Predictions of a model fitted to DFT for known or invented materials (not first-principles results):

Compound, Space group, Theory, Remark, Result
a-LuTeOx (Lu:Te = 61:39), -, ML-r2SCAN with HSE06's shift, a learned potential made the glass; this method failed a lab check, estimated Tauc gap 3.9 eV
CaCdO₂, R-3m, ML-HSEsol, -, formation energy per atom -2.1 eV atom⁻¹